Neural-network predictions for materials that may not exist:

Ca₆La₉Co₃Ag₅Ru₂ [P4̄m2] / ML-DFT (r2SCAN) / ħω of the lowest plasmon 10 eV
LuTaO4 [I41/a], (001) surface / ML-DFT (r2SCAN) / predicted surface electronic gap 4.7 eV
GdP₂ (gadolinium phosphide) [P4₃2₁2] / ML-hybrid DFT (HSE06) / index of refraction (n) 3.4
Ac₂Er₆GePtCl₁₂ [P1̄] / ML-r²SCAN+rVV10 / electron DOS mass m_de 3 m_e
LiAgZrF₆ (lithium silver zirconium fluoride) [P3̄1c] / ML-DFT (r2SCAN) / energy separation to the next conduction band 0.3 eV
BaGeS₂ [C2/c] / ML-r²SCAN+rVV10 / rate of change of the band gap with pressure -78 meV/GPa
Pd₃Te₂ (palladium telluride) [Cmcm] / ML-DFT (r2SCAN) / F_vib including zero-point energy at 298 K -60 meV per atom
intermetallic Zr₂Y₂Pd [P4/mbm] / ML-DFT (r2SCAN) / position of the reflectivity dip 491 nm